Machine-learning estimates, not calculations

monoclinic ZrO2, S occupying one O site with the Ta-on-Zr substitution as its nearest neighbour | surrogate HSE06 | binding energy of the pair in charge state 0: 0.28 eV
quartz (SiO2) (P3221), nearest-neighbour pair of As substituting for Si and Y on the Si sublattice | ML-estimated HSE06 | binding energy (positive if they attract) (As_Si(+1) + Y_Si(0) → As_Si–Y_Si(+1)): 0.75 eV
zinc-blende InP, nearest-neighbour pair of the Ga-on-P substitution and Se on the P sublattice | ML-HSE06 (remark: shallow levels aren't counted) | +2/+1 level, VBM-referenced: 0.26 eV
wurtzite AlN, substitutional Ti on the Al sublattice beside substitutional As on the N sublattice | ML-estimated HSE06 (remark: shallow levels aren't counted) | transition level above valence band (+4/+3): 0.03 eV
silicon, substitutional Mo on the Si site paired with Pt occupying one Si site at nearest-neighbour distance | surrogate HSE06 (remark: shallow levels aren't counted) | energy of the 0/-1 transition above the valence band top: 1 eV
rutile SnO2 (P42/mnm), substitutional Al on the Sn sublattice paired with a K atom occupying a Sn site | ML-estimated HSE06 | binding energy of the complex formed via Al_Sn(-1) + K_Sn(-1) → Al_Sn–K_Sn(-2): 0.86 eV
wurtzite ZnO, V_O defect paired with C substituting for Zn at nearest-neighbour distance | ML-predicted HSE06 (remark: shallow levels aren't counted) | E_C − ε(+2/+1): 0.38 eV
α-Al2O3, one O atom in place of a host Al atom adjacent to Be substituting for Al | ML-HSE06 (remark: shallow levels aren't counted) | CBM-referenced depth of ε(+2/+1): 7.08 eV
diamond (C), Be on C's site next to Ni on C's site | ML-HSE06 | charge-conserving binding energy for Be_C(-1) + Ni_C(0) → Be_C–Ni_C(-1): 3.78 eV
HfO2 (Pca21), Sn occupying one Hf site directly beside N at a site normally held by O | estimated HSE06 (remark: shallow levels aren't counted) | CBM-referenced depth of ε(+2/+1): 4.33 eV
β-SiC, complex of B at a Si site and a K_i interstitial | surrogate HSE06 | binding energy for all-neutral constituents: 2.82 eV
germanium, Ga in place of one Ge atom paired with O replacing a Ge atom | ML-estimated HSE06 | binding energy (positive if they attract) (Ga_Ge(-1) + O_Ge(+1) → Ga_Ge–O_Ge(0)): 0.97 eV
TiSi2, Be_Si + V_Si complex, C54 | ML-estimated r2SCAN | energy barrier for diffusion (excluding formation): 0.95 eV
bixbyite In2O3 (Ia-3), substitutional sulfur on the oxygen sublattice paired with tin at an indium site | surrogate HSE06 | defect-pair binding energy for S_O(+6) + Sn_In(+1) → S_O–Sn_In(+7): -1.85 eV
Hf0.5Zr0.5O2 in hafnia's polar orthorhombic form, with Hf and Zr in alternate (001) planes, Ga_Hf-In_Zr pair | ML-predicted HSE06 (remark: shallow levels aren't counted) | location of ε(+1/0) above the valence band edge: 0.55 eV
β-Ga2O3, Mn_Ga-V_Ga pair in charge state +1 | surrogate r2SCAN | energy barrier for diffusion (excluding formation): 2.64 eV
rutile TiO2 (P42/mnm), nearest-neighbor pair of an antimony atom occupying a titanium site and a F_O substitution | ML-estimated HSE06 | fixed-charge binding energy for F_O(+1) + Sb_Ti(+1) → F_O–Sb_Ti(+2): -0.11 eV
zinc-blende ZnSe, nitrogen atom at an interstitial site beside zirconium substituting for zinc | ML-estimated HSE06 | binding energy of the complex formed via Zr_Zn(+1) + N_i(-1) → Zr_Zn–N_i(0): 1.01 eV
hexagonal La2O3, Lu at a site normally held by La immediately neighbouring C at an interstitial site | ML-HSE06 | binding energy for all-neutral constituents: 0.42 eV
zinc-blende SiGe (F-43m), S on Si's site next to interstitial O, an ordered alloy | ML-estimated HSE06 | pair binding energy for a Fermi level at mid-gap: 0.33 eV
NiSi2, vacancy-mediated Ag_Si (V_Si partner), fluorite-type | ML-r2SCAN | migration barrier: 1.79 eV
bixbyite Sc2O3, B at a site normally held by Sc adjacent to H at an interstitial site | ML-estimated HSE06 (remark: shallow levels aren't counted) | thermodynamic +1/-1 level above the valence band: 3.7 eV
zinc-blende ZnS (F-43m), Y at a site normally held by Zn as a nearest neighbour of Al at a site normally held by Zn | ML-HSE06 (remark: shallow levels aren't counted) | ε(+2/0) above the valence band maximum: 2.78 eV
tetragonal SrTiO3 (I4/mcm), Mg in place of one Ti atom next to Sn in place of one Sr atom | ML-estimated HSE06 | association energy for Mg_Ti(-2) + Sn_Sr(+2) → Mg_Ti–Sn_Sr(0): 0.31 eV
zinc-blende GaP, complex of Se on the P site and an extra, interstitial Cl atom | ML-predicted HSE06 | neutral complex dissociation energy: 1.67 eV
CuAu-I ordered InGaAs2 (P-4m2), S-on-As substitution immediately neighbouring the F-on-As substitution, an ordered alloy | ML-estimated HSE06 (remark: shallow levels aren't counted) | +3/+1 ionization level above the VBM: 0.13 eV
α-quartz GeO2 (P3121), P on Ge's site next to interstitial vanadium (V, which isn't a vacancy) | ML-HSE06 (remark: shallow levels aren't counted) | donor ionization energy (0/+): 1.29 eV
zircon-type HfSiO4, As at an O site paired with Ga at a Hf site | estimated HSE06 (remark: shallow levels aren't counted) | ε(-2/-4) above the valence band maximum: 7.04 eV
wurtzite BeO, C at an O site paired with a Cl_i interstitial | estimated HSE06 | complex binding energy, C_O(+1) + Cl_i(+1) → C_O–Cl_i(+2): 2.07 eV
fluorite CaF2, Cd_Ca substitution beside C substituting for F | ML-HSE06 | fixed-charge binding energy for C_F(-2) + Cd_Ca(-1) → C_F–Cd_Ca(-3): 0.49 eV
zinc-blende BAs, Mg_B-Ni_i complex | ML-predicted HSE06 | fixed-charge binding energy for Mg_B(-1) + Ni_i(0) + h⁺ → Mg_B–Ni_i(0): 0.52 eV
wurtzite GaN, fluorine on the nitrogen site paired with a Be_i interstitial | estimated HSE06 | binding energy in the neutral charge state: 1.22 eV